Estimated by a model fitted to DFT

{"compound": "CuAlTe2(110)/LaYO3(100) stack", "method": "ML-r²SCAN+rVV10", "work of separation [J m-2]": 1.38}
{"compound": "Sc(0001) in contact with Hf-terminated HfB2(0001)", "method": "ML-r²SCAN+rVV10", "remark": "this method has passed no lab check, and failed one on pairs that react", "work of separation [J m-2]": 3.71}
{"compound": "Cmcm NiB(010) on F-43m AlSb(111)A", "method": "ML-r²SCAN+rVV10", "remark": "this method failed a lab check: work of separation", "work of separation [J m-2]": 1.44}
{"compound": "P63/mmc PtSb(10-10) on P-62m Pd2Si(10-10)", "method": "ML-r²SCAN+rVV10", "work of separation [J m-2]": 1.83}
{"compound": "AlGaN2(010) [wurtzite (10-10)]/monoclinic BiVO4(110) stack", "method": "ML-r²SCAN+rVV10", "work of separation [J m-2]": 1.04}
{"compound": "Cmcm ScSi(111) on P63/mmc Tm(0001)", "method": "ML-r²SCAN+rVV10", "work of separation [J m-2]": 2.49}
{"compound": "Ti2O3(11-20)/YMg(100) stack", "method": "ML-r²SCAN+rVV10", "work of separation [J m-2]": 2.11}
{"compound": "Zr2InN(0001)/Ta5N6(0001) stack", "method": "ML-r²SCAN+rVV10", "work of separation [J m-2]": 2.56}